# Output of a DFT surrogate for possibly hypothetical materials (not calculations)

Formula; Space group; Case; Functional; Remark; Result
LaY on amorphous SiO2; -; -; ML-DFT-r2SCAN; a learned potential made the glass; rigid work of separation 3.21 J/m²
amorphous Si0.61N0.3Ni0.09; -; -; ML-DFT-r2SCAN; a learned potential made the glass; dens. 3.72 g cm⁻³
TlCuScCl6; C2; -; ML-r²SCAN+rVV10; -; incompressibility 19.5 GPa
C5H12CuN2O4(-212) surface; P-1; from the bulk band edges; ML-DFT-HSE06; -; valence band maximum below the vacuum level 6.65 eV
Mn2IrPd; P4/mmm; -; ML-DFT-r2SCAN; -; E_f -0.44 eV atom⁻¹
NaBiGe2O6; C2/c; -; ML-DFT-r2SCAN; -; electron band mass 0.93 m_e
P-3m1 CaMg2Bi2(0001)/P-3m1 CaZn2As2(0001) interface; -; -; ML-r²SCAN+rVV10; this method failed a lab check; W_sep 0.90 J/m²
amorphous In64Sn15Ti14Zn7 oxide; -; -; ML-r²SCAN+rVV10; a learned potential made the glass; Young's modulus E 112 GPa
Ho9NbGa27Ni6Ir3; Immm; Ga and Ni on each other's sites, charge: 0; ML-DFT-r2SCAN; -; energy required to interchange two atoms on nearby lattice sites 0.85 eV
tetragonal potassium borohydride; -; missing H atom (VH); ML-r²SCAN with HSE06 band edges; further charges may be stable; transition level ε(+/0) measured from the VBM 3.49 eV
Pd host with N solute at T = 700 K; -; -; ML-DFT-r2SCAN; -; Gibbs free energy of grain boundary segregation -0.34 eV
FeNiPtMg(110) surface; Pmmm; -; ML-DFT-r2SCAN; -; E_vac − EF 4.08 eV